Surrogate-model predictions

## In(001)/CuInS<sub>2</sub>(101)
estimated r2SCAN+rVV10 results
remark: this method failed a lab check: work of separation
interface separation energy: 0.9 J m-2

## Ni<sub>3</sub>S<sub>2</sub>(10-11)/AlAs(100)
estimated r2SCAN+rVV10 results
remark: this method failed a lab check: work of separation
interface separation energy: 1.5 J m-2

## Ba<sub>2</sub>ZrS<sub>4</sub>(001)/MgTe<sub>2</sub>(100)
estimated r2SCAN+rVV10 results
interface separation energy: 0.6 J m-2

## Co<sub>2</sub>FeAl(110)/Cs<sub>2</sub>HgO<sub>2</sub>(110)
estimated r2SCAN+rVV10 results
remark: this method failed a lab check: work of separation
interface separation energy: 1.5 J m-2

## LiPd(0001) [P6̄m2] on copper zinc germanium sulfide (001) [I4̄2m]
estimated r2SCAN+rVV10 results
remark: this method failed a lab check: work of separation
interface separation energy: 2 J m-2

## R-3m Sr3V2O8(0001) on P63/mmc GaSe(0001)
estimated r2SCAN+rVV10 results
interface separation energy: 0.3 J m-2

## Cu<sub>3</sub>TaS<sub>4</sub>(110)/CuAlS<sub>2</sub>(110)
estimated r2SCAN+rVV10 results
interface separation energy: 0.8 J m-2

## BaNb<sub>4</sub>O<sub>6</sub>(001)/LaMg<sub>2</sub>(100)
estimated r2SCAN+rVV10 results
interface separation energy: 2.6 J m-2

## VRh<sub>3</sub>(100)/ZnCr<sub>2</sub>O<sub>4</sub>(100)
estimated r2SCAN+rVV10 results
remark: this method failed a lab check: work of separation
interface separation energy: 3.3 J m-2

## Nb<sub>3</sub>Se<sub>4</sub>(11-20)/CaAgAs(10-10)
estimated r2SCAN+rVV10 results
remark: this method failed a lab check: work of separation
interface separation energy: 1 J m-2

## HfRu(110)/PtSn<sub>2</sub>(110)
estimated r2SCAN+rVV10 results
interface separation energy: 3.4 J m-2

## CoB(001)/Ca<sub>2</sub>Sn(100)
estimated r2SCAN+rVV10 results
remark: this method failed a lab check: work of separation
interface separation energy: 2.3 J m-2

## Ca(001) on InTaO4(−111) (wolframite structure)
estimated r2SCAN+rVV10 results
remark: this method failed a lab check: a work of adhesion's change between two substrates
work of interfacial separation per unit area: 2.6 J m-2

## MoN(11-20)/Sb(0001)
estimated r2SCAN+rVV10 results
interface separation energy: 1.4 J m-2

## LaH<sub>2</sub>(110)/Pd<sub>3</sub>Sn(111)
estimated r2SCAN+rVV10 results
interface separation energy: 1.9 J m-2

## AgInO<sub>2</sub>(11-20)/cubic GaN(100)
estimated r2SCAN+rVV10 results
interface separation energy: 1.8 J m-2

## Pnma MoGe2(001) on Im-3m Li(110)
estimated r2SCAN+rVV10 results
interface separation energy: 2.4 J m-2

## CuGaSe<sub>2</sub>(110)/BaSiN<sub>2</sub>(010)
estimated r2SCAN+rVV10 results
interface separation energy: 0.5 J m-2

## Co<sub>2</sub>FeAl(100)/Fe(110)
estimated r2SCAN+rVV10 results
interface separation energy: 4.5 J m-2

## FeP<sub>2</sub>(001)/BiGaO<sub>3</sub>(001)
estimated r2SCAN+rVV10 results
interface separation energy: 1.4 J m-2

## R-3m B13C2(01-12) on I-42d CuBS2(103)
estimated r2SCAN+rVV10 results
remark: this method failed a lab check: work of separation
interface separation energy: 2 J m-2

## Ta<sub>2</sub>AlC(0001)/Mn<sub>2</sub>Au(110)
estimated r2SCAN+rVV10 results
interface separation energy: 4 J m-2

## ZrC(110) (rock salt type)–Be(0001) interface
estimated r2SCAN+rVV10 results
remark: this method has passed no lab check, and failed one on pairs that react
work of interfacial separation per unit area: 3.9 J m-2

## Ni<sub>2</sub>Si(001)/trigonal SiO<sub>2</sub>(10-10)
estimated r2SCAN+rVV10 results
remark: this method failed a lab check: work of separation
interface separation energy: 2.6 J m-2

## InBi(001)/HfC(100)
estimated r2SCAN+rVV10 results
interface separation energy: 0.7 J m-2

## CuAu<sub>3</sub>(100)/Ga<sub>2</sub>Se<sub>3</sub>(010)
estimated r2SCAN+rVV10 results
remark: this method failed a lab check: work of separation
interface separation energy: 1.3 J m-2

## NiTe<sub>2</sub>(0001)/Al(111)
estimated r2SCAN+rVV10 results
interface separation energy: 0.9 J m-2

## hexagonal MoTe<sub>2</sub>(0001)/CaCd<sub>2</sub>Sb<sub>2</sub>(0001)
estimated r2SCAN+rVV10 results
interface separation energy: 0.4 J m-2

## CuAl<sub>2</sub>(110)/rhombohedral GeTe(11-20)
estimated r2SCAN+rVV10 results
remark: this method failed a lab check: work of separation
interface separation energy: 1.1 J m-2

## InBr(010)/AgYTe<sub>2</sub>(001)
estimated r2SCAN+rVV10 results
interface separation energy: 0.4 J m-2

## TiAl<sub>3</sub>(101)/V<sub>2</sub>C(110)
estimated r2SCAN+rVV10 results
interface separation energy: 4.7 J m-2

## Co<sub>2</sub>MnSn(100)/MnIr(110)
estimated r2SCAN+rVV10 results
interface separation energy: 4.3 J m-2